We used a machine-learned model to estimate what the named method would give for every value below; these are not calculations or measurements. Some random noise has been added.

The surrogate DFT-HSE06 result for the binding energy (positive if they attract) (between neutral defects) of the fluorine-oxygen pair (F_O–O_i) in alpha-quartz SiO2 (No. 154) is 4.6 eV.
We consider an interstitial manganese atom at the interface of SiGe (110) with an overlayer of Ir (remark: an idealized interface), for which the surrogate DFT-r2SCAN segregation energy per atom (most stable interface position minus a position inside the semiconductor) is -1.8 eV.
Our surrogate DFT-r2SCAN estimate of the segregation energy per atom (most stable interface position minus a position inside the semiconductor) for an interface between VN and Si (110) containing beryllium at a site normally held by Si (remark: an idealized interface) is about -2.6 eV.
Turning to the Fe (110)/MnP-type NiGe (011) stack with a sheet density of 6.5e14 hydrogen atoms per cm² between the layers (remark: not checked against measurements), the surrogate DFT-r2SCAN film-substrate work of separation (including relaxation, with the impurity remaining on the surface where it is more stable) amounts to 2.5 J m⁻².
With exchange and correlation described by surrogate DFT-HSE06, the binding energy (positive if they attract) (between neutral defects) for a complex of Te replacing S and interstitial Cl (Te(S)–Cl(i)) in zinc-blende ZnS (F-43m) is 0.6 eV.
We report the surrogate DFT-r2SCAN best-site segregation energy for boron substituting for Si sitting between the Pt$_3$Sn film and the Si (100) surface (remark: an idealized interface) as -0.4 eV.
Here the binding energy (neutral defects, positive if bound) for the Re–vacancy complex (ReSr–VO) in tetragonal STO (I4/mcm) is given by surrogate DFT-HSE06 as 1.2 eV.
Question: For substitutional Cu neighboring an interstitial F atom in diamond-cubic germanium, what is the association energy (neutral defects, positive = bound) in surrogate DFT-HSE06? Answer: 1.2 eV.
If surrogate DFT-r2SCAN is used for the Mg (0001)/bixbyite-type Sc$_2$O$_3$ (110) interface after the addition of 2.2 zirconium atoms per square nanometre (remark: not checked against measurements), the resulting relaxed interfacial work of separation is 1.10 J m⁻².
The surrogate DFT-r2SCAN result for the interfacial work of separation (both surfaces relaxed, impurity retained by the one that binds it more strongly) of Ga (010) bonded to rutile-type MgF$_2$ (100) with chlorine at a coverage of 0.82 ML in between (remark: not checked against measurements) is 0.1 J m⁻².
